Surrogate-model predictions

ZrO2, diffusing Zn interstitials carrying total charge +2, monoclinic; surrogate HSE06; energy barrier for diffusion (excluding formation): 2.11 eV
C-type Sc2O3, N on O's site next to Zn on Sc's site; estimated HSE06 (remark: shallow levels aren't counted); -1/-2 level relative to the VBM: 2.74 eV
hexagonal La2O3, Ba on La's site next to interstitial H; ML-HSE06; fixed-charge binding energy for Ba_La(0) + H_i(+1) → Ba_La–H_i(+1): 0.28 eV
monoclinic HfO2, single Ba atom replacing Hf directly beside the Be-on-Hf substitution; ML-HSE06; pair binding energy at total charge -2: 2.5 eV
alpha-alumina, vanadium interstitial neighboring a carbon substitutional on aluminum; ML-predicted DFT-HSE06 (remark: shallow levels aren't counted); (+/2+) charge transition level above the VBM: 3.76 eV
bulk 2H-WSe2, single W vacancy and one B atom in place of a host W atom on neighbouring sites; estimated HSE06; complex binding energy for total charge -2: 0.63 eV
BAs (F-43m), Be_int in the 0 charge state, zinc-blende; ML-predicted r2SCAN; migration energy: 1.47 eV
α-quartz SiO2, Sc on the Si sublattice next to a single S atom replacing O; ML-estimated HSE06; pair binding energy for a Fermi level at the conduction band's bottom: 0.35 eV
Si-I, Lu on Si's site next to S on Si's site; ML-HSE06 (remark: shallow levels aren't counted); charge transition level (0/-1) below the conduction band minimum: 0.01 eV
GaSb (F-43m), Ca(i) in charge state +2, zinc-blende; surrogate r2SCAN; kinetic barrier to long-range diffusion: 1.27 eV
diamond, nearest-neighbor pair of interstitial Li and a missing C atom; estimated HSE06; pair binding energy at total charge +1: 3.34 eV
zinc-blende GaAs, S on the As sublattice as a nearest neighbour of the Y_Ga substitutional defect; ML-estimated HSE06; complex binding energy, S_As(+1) + Y_Ga(0) → S_As–Y_Ga(+1): 0.33 eV
SiGe, ordered as zinc blende (the real alloy is random), Se at a Si site paired with a missing Ge atom; ML-HSE06; fixed-charge binding energy (q = 0): 2.39 eV
crystalline InGaZnO4, with Ga and Zn ordered in rows, Na on Zn's site next to Sr on Zn's site; surrogate HSE06 (remark: shallow levels aren't counted); ε(+1/0) − E_V: 0.31 eV
zinc-blende GaP, Si atom occupying a P site next to a H atom at an interstitial site; ML-predicted HSE06 (remark: shallow levels aren't counted); transition level above valence band (0/-2): 1.93 eV
rutile TiO2, substitutional Br on the O sublattice paired with Sc replacing a Ti atom; ML-estimated HSE06 (remark: shallow levels aren't counted); (+4/+2) level measured from the valence band maximum: 0.39 eV
wurtzite ZnO, H at an interstitial site directly beside one As atom in place of a host O atom; ML-HSE06 (remark: shallow levels aren't counted); position of the +1/0 level above the VBM: 0.9 eV
bixbyite In2O3 (Ia-3), Ca on In's site next to N on O's site; estimated HSE06; binding energy for Ca_In(-1) + N_O(0) → Ca_In–N_O(-1): -0.11 eV
germanium, Te on Ge's site next to interstitial Co; ML-predicted HSE06; E_B (neutral): -0.12 eV
HfZrO4 (Pc), Fe substituting for Hf adjacent to a single Cu interstitial, an ordered alloy; estimated HSE06; neutral binding energy: 4.65 eV
zinc-blende InP, interstitially diffusing Ti with charge +1; surrogate r2SCAN; migration enthalpy: 1.31 eV
hafnon, HfSiO4, Mo on Hf's site next to Se on O's site; estimated HSE06 (remark: shallow levels aren't counted); +2/+1 level relative to the VBM: 2.59 eV
h-BN (P63/mmc), substitutional Al on the B sublattice paired with Cu on the B site; ML-HSE06 (remark: shallow levels aren't counted); ε(+1/0) referenced to the valence band edge: 0.34 eV
ZnS (F-43m), W_i in charge state +2, zinc-blende; ML-r2SCAN; kinetic barrier to long-range diffusion: 1.14 eV